ML estimates (not calculations):

[ML-HSE06] rhombohedral lithium rhodium oxide LiRhO2 (space group R-3m, rhombohedral): below-bandgap Fresnel reflectance = 0.159
[ML-HSE06] monoclinic magnesium beryllium tantalum oxide Mg2BeTa2O8 (space group C2/c, monoclinic): below-bandgap Fresnel reflectance = 0.097
[ML-r2SCAN] monoclinic V3P3Pb2O17 (space group P21, monoclinic): below-bandgap Fresnel reflectance = 0.121
[ML-HSE06] rhombohedral zinc magnesium iron sulfide ZnMgFe4S8 (space group R3m, rhombohedral): below-bandgap Fresnel reflectance = 0.252
[ML-r²SCAN+U and HSE06] orthorhombic PuCaO2Br (space group Aea2, orthorhombic): below-bandgap Fresnel reflectance = 0.102
[ML-HSE06] orthorhombic PbSnSeO2 (space group Pmn21, orthorhombic): below-bandgap Fresnel reflectance = 0.190
[ML-HSE06] trigonal magnesium tungsten nitride MgWN2 (space group P3m1, trigonal): below-bandgap Fresnel reflectance = 0.274
[ML-r²SCAN and r²SCAN+rVV10] K2Na3U2Pb6I27 (space group P-3m1): below-bandgap Fresnel reflectance = 0.129
[ML-r²SCAN+U and HSE06] monoclinic Sc2MgPO6 (space group P2, monoclinic): below-bandgap Fresnel reflectance = 0.093
[ML-r²SCAN+U and HSE06] Ba2Te(VO4)2 (space group P-1): below-bandgap Fresnel reflectance = 0.099
[ML-r2SCAN] orthorhombic PbBaSiO4 (space group P212121, orthorhombic): below-bandgap Fresnel reflectance = 0.102
[ML-HSE06] tetragonal BaSr2Ge3Pt6Se12 (space group P-4m2, tetragonal): below-bandgap Fresnel reflectance = 0.256